orthorhombic MgRuPtSi (#47) was studied in ML-r²SCAN, where its plasma frequency equals 4.71 eV.
Within ML-HSE06, monoclinic C2I8Cl2CuN4(100) surface (#15) (from the bulk band edges) is found to have an ionization potential of 6.48 eV.
Within ML-r²SCAN, monoclinic Sr4Cr4O11 (#4) is found to have a shear modulus of 63 GPa.
Within ML-r2SCAN and r2SCAN+rVV10, BaZnS2 (Fdd2) is found to have a static permittivity of 12.5.
Ga and In on each other's sites in hexagonal In2Ga3O6N (#186) (charge: 0) was studied in ML-r²SCAN, where its energy to exchange two nearby atoms equals -0.01 eV.
Within ML-r²SCAN, Hf2Cu2Zn (P4/mbm) is found to have a resistivity at 300 K of 53 μΩ cm.
Within ML-r2SCAN+rVV10, Nb4Rh5Sb5 (P3m1) is found to have an energy of formation of -0.56 eV per atom.
Within ML-r2SCAN+rVV10, rhombohedral ScInS2 (#166) (temperature: 300) is found to have a mean lattice thermal conductivity with one isotope of each element at 300 K by the Boltzmann equation in r2SCAN of 1.44 W/(m K).
monoclinic LiInGeTe3 (#11) was studied in ML-r2SCAN+rVV10, where its hole mass equals 0.58 m_e.
Within ML-HSE06, tetragonal Rb3MgCl5(211) surface (#140) (from the bulk band edges) is found to have an ionization potential of 7.04 eV.
Within ML-r²SCAN, rhombohedral SmTiVO6 (#166) is found to have an electronic permittivity by r2SCAN of 5.55.
Within ML-r²SCAN, monoclinic MgB3H40C16N12 (#3) is found to have a static permittivity of 3.62.
the junction between β-In0.25Al0.75GaO3 and β-Ga1.5Al0.5O3 grown on β-AlGaO3(−201) was studied in an ML model of a dielectric-dependent hybrid+SOC (remark: this method failed a lab check), where its electron barrier from the first layer into the second equals -0.13 eV.
trigonal HoAl2Si2 (#164) was studied in ML-r²SCAN, where its shear modulus equals 47.3 GPa.
Within ML-r2SCAN+rVV10, monoclinic Cd3TeSe2(101) surface (#9) is found to have a surface energy of 0.43 J/m².
Within ML-r²SCAN, monoclinic Sc3Rh7P4 (#12) is found to have an energy of formation of -1.15 eV per atom.